Crystal; Space group; System; Theory; Remark; Result
largely disordered Hf3Ru on a ZrO2 substrate, with 4.5 interfacial O atoms per nm²; -; -; ML-r2SCAN meta-GGA; "a learned potential made the glass; this method failed a lab check"; effective work function 3.6 eV
LuAgHfS4; P4122; neutral S vacancy, S-rich; ML-r2SCAN meta-GGA; -; formation energy 3.0 eV
amorphous Ge0.37Sb0.1Te0.43Se0.1; -; -; an ML model of a learned potential; -; density 5.4 g/cm³
P63/mmc MoTe2(0001) on P43212 Cu2S(101), fit 2; -; -; ML-r2SCAN+rVV10; this method failed a lab check; work of separation 0.5 J/m²
Mg8VTcO10; I4_132, No. 214; -; ML-r2SCAN+U; -; mean linear thermal expansion at 300 K 10 ppm/K
Zr5Pb3/Ge(111) contact; -; -; ML-r2SCAN with HSE06 band edges; this method failed a lab check; electron barrier 0.5 eV
amorphous Ti81La11Hf8 oxide; -; -; ML-r2SCAN with HSE06's shift; "a learned potential made the glass; this method failed a lab check"; predicted Tauc gap 4.1 eV
Ca5Al2Sb(301) slab; I4/mcm, No. 140; -; ML-r2SCAN+rVV10; -; surface energy 0.8 J/m²
Nb(110)/Ta-terminated tungsten carbide-structured TaN(10−12) interface; -; -; ML-r2SCAN+rVV10; this method failed a lab check; work of separation 4.2 J/m²
Rb3SeF; P21/m; (100) surface; ML-r2SCAN+rVV10; -; surface energy 0.3 J/m²
Y2AuSn8; P4/mmm, No. 123; -; ML-r2SCAN meta-GGA; -; bulk modulus 63 GPa
Fm-3m Al(111) on R-3 ZnPtF6(01-12), fit 2; -; -; ML-r2SCAN+rVV10; this method failed a lab check; work of separation 3.0 J/m²